Approximate values: calculated results with some random noise added.

In this work, the 3D migration barrier for Pt diffusing interstitially in 3C-SiC (F4̄3m, No. 216, neutral charge state) at the approximate r2SCAN meta-GGA level is about 2.29 eV.
The approximate HSE06 hybrid DFT 3D migration barrier for Sb diffusing interstitially in garnet Y₃Al₅O₁₂ (Ia3̄d, No. 230, 5+ charge state) (remark: In r2SCAN a form with the displaced host atom further from the guest, or the host further rearranged, lies up to 0.6 eV below the lowest compact form) is 2.6 eV.
This section concerns Al diffusing interstitially in zinc-blende GaSb (F4̄3m, No. 216, 1+ charge state), whose 3D migration barrier in approximate r2SCAN meta-GGA is 2.06 eV.
If you need the barrier to migration in the [1 0 0] direction for As diffusing interstitially in ordered ferroelectric HfZrO₄ (Pc, No. 7, 5+ charge state), approximate r2SCAN meta-GGA gives about 3.08 eV.
Here the 3D migration barrier for Te migration by the vacancy mechanism in GaAs (F-43m, zinc-blende, on As's site, paired with a vacancy of As, charge -2) is given by approximate r2SCAN meta-GGA as 3.67 eV.
As for Co diffusing interstitially in tetragonal SnO (P4/nmm, No. 129, 1+ charge state, unpaired electrons: 2), the 2D migration barrier in the (0 0 1) plane with approximate r2SCAN meta-GGA comes out at about 0.4 eV.
For Ar diffusing interstitially in rhombohedral LaAlO₃ (R3̄c, No. 167, neutral charge state), the 3D migration barrier expected from approximate r2SCAN meta-GGA is 1.50 eV.
Note on Ti migration by the interstitial mechanism in LiTaO3 (R3c, rhombohedral, charge +4): 3D migration barrier with approximate HSE06 hybrid DFT is 3.7 eV.
Approximate r2SCAN meta-GGA 3D migration barrier for F migration by the interstitial mechanism in CdTe (F-43m, zinc-blende, charge -1): 1.2 eV.
The approximate HSE06 hybrid DFT 3D migration barrier for Sn migration by the interstitial mechanism in LaAlO3 (R-3c, rhombohedral, charge 0) (remark: r2SCAN's barrier changed by -0.60 eV from the smaller supercell to the larger, so it may not be converged in the cell's size) is 1.86 eV.
Question: For Pt diffusing interstitially in 3C-SiC (F4̄3m, No. 216, neutral charge state), what is the 3D migration barrier in approximate r2SCAN meta-GGA? Answer: 2.5 eV.
The approximate r2SCAN meta-GGA 2D migration barrier in the (0 0 1) plane for diffusion of O-site S via O vacancies in rhombohedral LiTaO₃ (R3c, No. 161, 2+ charge state) (remark: The lowest form's or the saddle's largest moves, in the smaller cell and then in HSE06, add up to over 0.8 Å, so HSE06's value is less sure) is about 1.83 eV.
The approximate HSE06 hybrid DFT functional places the 3D migration barrier for K diffusing interstitially in bixbyite In₂O₃ (Ia3̄, No. 206, 1+ charge state) at 1.70 eV.
The approximate r2SCAN meta-GGA number for the 3D migration barrier of Ag diffusing interstitially in diamond-cubic C (Fd3̄m, No. 227, 1+ charge state) is about 4.35 eV.
For Br diffusing interstitially in zinc-blende AlAs (F4̄3m, No. 216, 1- charge state), the approximate HSE06 hybrid DFT 3D migration barrier is about 0.9 eV.
The 3D migration barrier obtained with approximate HSE06 hybrid DFT for H migration by the interstitial mechanism in ZnTe (F-43m, zinc-blende, charge +1) is 0.41 eV.
Evaluating the barrier to migration in the [0 0 1] direction for diffusion of Hf-site Y via Hf vacancies in polar orthorhombic HfO₂ (Pca2₁, No. 29, 5- charge state) (remark: The r2SCAN search in the smaller supercell gave a path whose top lies 0.7 eV above this path's highest saddle in that same cell; The guest and the vacancy have formal charges of one sign, so they may repel, and be kept together only by the definition) with approximate HSE06 hybrid DFT gives 2.30 eV.
